Estimates for ideal, clean interfaces

Calculations on LaTaO4 (100) (P2_1/c) with a RbIO3 (11-20) (R3m) overlayer with ML-estimated r2SCAN+rVV10 yield an ideal work of separation (W_sep) of 0.8 J/m^2. Calculations on Pd2B (010) (Pnnm) with a Ta2Ni (101) (I4/mcm) overlayer with ML-estimated r2SCAN+rVV10 yield an ideal work of separation (W_sep) of 4.5 J/m^2. With ML-estimated r2SCAN+rVV10, we obtain for Hf (10-11) (P6_3/mmc) with a ThSe (100) (Fm-3m) overlayer an ideal work of separation (W_sep) of 2.1 J/m^2. With ML-estimated r2SCAN+rVV10, we obtain for Ni2In3 (01-11) (P-3m1) with a V3Ge (100) (Pm-3n) overlayer an ideal work of separation (W_sep) of 2.8 J/m^2. Calculations on Ba4Sb2O (001) (I4/mmm) with a Fe4N (100) (Pm-3m) overlayer with ML-estimated r2SCAN+rVV10 (remark: this method failed a lab check: work of separation) yield an ideal work of separation (W_sep) of 1.3 J/m^2. With ML-estimated r2SCAN+rVV10, we obtain for corundum-type Al2O3 (11−20) with an Al (001) overlayer (remark: this method failed a lab check: a work of adhesion's change between two substrates) a separation work of 1.3 J/m^2. With ML-estimated r2SCAN+rVV10, we obtain for TlI (010) (Cmcm) with a Bi4Te3 (10-14) (R-3m) overlayer an ideal work of separation (W_sep) of 0.3 J/m^2. With ML-estimated r2SCAN+rVV10, we obtain for Ir(001) on Li3PO4(010) (lithiophosphate structure) (remark: this method failed a lab check: a work of adhesion's change between two substrates) a separation work of 1 J/m^2. Calculations on YGe3 (010) (Cmcm) with a Ti5Si3 (10-11) (P6_3/mcm) overlayer with ML-estimated r2SCAN+rVV10 yield an ideal work of separation (W_sep) of 3.4 J/m^2. Calculations on LaYO3 (100) (Pnma) with a PdTe (10-10) (P6_3/mmc) overlayer with ML-estimated r2SCAN+rVV10 (remark: this method failed a lab check: work of separation) yield an ideal work of separation (W_sep) of 0.7 J/m^2. With ML-estimated r2SCAN+rVV10, we obtain for ZrB2 (0001) (P6/mmm) with a Co (100) (Fm-3m) overlayer an ideal work of separation (W_sep) of 5.1 J/m^2. With ML-estimated r2SCAN+rVV10, we obtain for TbZn (100) (Pm-3m) with a Cu3Ge (001) (Pmmn) overlayer an ideal work of separation (W_sep) of 2.9 J/m^2. Calculations on CuRhO2 (01-12) (R-3m) with a CrSb (0001) (P6_3/mmc) overlayer with ML-estimated r2SCAN+rVV10 (remark: this method failed a lab check: work of separation) yield an ideal work of separation (W_sep) of 2.5 J/m^2. Calculations on BiFeO3 (11-20) (R3c) with a Ti3AlN (110) (Pm-3m) overlayer with ML-estimated r2SCAN+rVV10 (remark: this method failed a lab check: work of separation) yield an ideal work of separation (W_sep) of 4.7 J/m^2. Calculations on Fm-3m Pt(100) on Pnma PtSi(101) with ML-estimated r2SCAN+rVV10 yield an ideal work of separation (W_sep) of 4 J/m^2. With ML-estimated r2SCAN+rVV10, we obtain for HfSi2 (111) with a Sc (0001) overlayer (remark: this method has passed no lab check, and failed one on pairs that react) a separation work of 3.6 J/m^2. With ML-estimated r2SCAN+rVV10, we obtain for Pm-3m MgPd(110) on Fm-3m Cu(100) an ideal work of separation (W_sep) of 2.7 J/m^2. With ML-estimated r2SCAN+rVV10, we obtain for P63/mmc Nb2AlC(0001) on Pmmn RuB2(110) an ideal work of separation (W_sep) of 5.7 J/m^2. With ML-estimated r2SCAN+rVV10, we obtain for MgNb2O6 (100) (Pbcn) with a Mo2B (101) (I4/mcm) overlayer (remark: this method failed a lab check: work of separation) an ideal work of separation (W_sep) of 1.5 J/m^2. With ML-estimated r2SCAN+rVV10, we obtain for Pd7Se2 (001) (P2_1/c) with an YSi (111) (Cmcm) overlayer an ideal work of separation (W_sep) of 2.9 J/m^2. With ML-estimated r2SCAN+rVV10, we obtain for MoC (10-11) (P-6m2) with a Cs (111) (Im-3m) overlayer an ideal work of separation (W_sep) of 0.7 J/m^2. With ML-estimated r2SCAN+rVV10, we obtain for Pm-3m NbO(100) on Fm-3m NdSe(100) an ideal work of separation (W_sep) of 2.4 J/m^2. Calculations on P6222 NbGe2(10-10) on C2/m Pt3Si(11-1) with ML-estimated r2SCAN+rVV10 yield an ideal work of separation (W_sep) of 3.3 J/m^2. With ML-estimated r2SCAN+rVV10, we obtain for Nb5Ge3 (110) (I4/mcm) with a Sn (110) (I4_1/amd) overlayer an ideal work of separation (W_sep) of 2.7 J/m^2.